Output of a DFT surrogate (not first-principles results)

ML-r²SCAN with HSE06 band edges run on CsZnScSe2S (space group Cmcm), Sc vacancy, in the growth that favours it most (remark: further charges may be stable) finished: formation energy ΔEf with the Fermi level at the center of the bandgap = 1.38 eV
ML-r²SCAN with HSE06 band edges run on Ba3Al2F12 (space group Pnnm), Si on Al's site, in the growth that favours it most (remark: further charges may be stable) finished: formation energy ΔEf with the Fermi level at the center of the bandgap = -0.37 eV